Machine-learning estimates, not calculations

Q: What does estimated HSE06 give for oxygen-site carbon adjacent to hafnium-site iron in HfO$_{2}$ (hafnium dioxide) (Pca2$_{1}$, orthorhombic) (remark: shallow levels aren't counted)?
A: The transition level ε(1-/3-) measured down from the CBM is 2.33 eV.